Learned estimates of DFT results for real and hypothetical materials (not calculations):

Task: estimate the ML-r²SCAN+D3 result for amorphous Sb39Se6S19Si36 (remark: a learned potential made the glass).
Answer: predicted E_g excluding tail states 1.29 eV

Task: estimate the ML-r²SCAN+D3 result for As45Ge18S21Se16 glass (remark: a learned potential made the glass).
Answer: predicted E_g excluding tail states 1.53 eV

Task: estimate the ML-r²SCAN result for amorphous Al54Si42La4 oxynitride with 37% N (remark: a learned potential made the glass).
Answer: predicted E_gap (incl. tail states) 3.20 eV

Q: What does ML-HSE give for amorphous Si39Ge11Te42Se8 (remark: a learned potential made the glass)?
A: The predicted E_g excluding tail states is 1.70 eV.

Q: What does ML-HSE give for Ge36Se5Te59 glass (remark: a learned potential made the glass)?
A: The predicted E_g excluding tail states is 1.24 eV.

Q: What does ML-HSE give for amorphous Mg65Ge35 oxide (remark: a learned potential made the glass)?
A: The predicted E_gap (incl. tail states) is 4.55 eV.

Task: estimate the ML-r²SCAN result for amorphous As95Ti5 oxide (remark: a learned potential made the glass).
Answer: predicted E_gap (incl. tail states) 3.18 eV

Task: estimate the ML-r²SCAN result for Si0.57Ta0.35Al0.08OxNy glass (N/(N+O) = 0.2) (remark: a learned potential made the glass).
Answer: predicted E_gap (incl. tail states) 2.72 eV